A fitted model's guesses for real and hypothetical materials (not simulated directly)

Q: What does an ML model of a learned potential give for amorphous Y0.59Si0.41O1.51N0.13?
A: The density (d) is 4.22 g/cc.

Q: What does ML-DFT-r2SCAN give for the V_{Te}^0 defect in Ga2Ca3As2Te2 [R-3m, no. 166] (Te-rich)?
A: The formation energy E_f is 4.16 eV.

Q: What does ML-r2SCAN+rVV10 give for the interface between Nb(110) and HfC(110) (remark: this method failed a lab check)?
A: The work of interfacial separation per unit area is 4.95 J/m2.

Task: estimate the ML-DFT-r2SCAN result for Re3CoZn2MnZr3 [Pm, no. 6].
Answer: E_f -0.25 eV per atom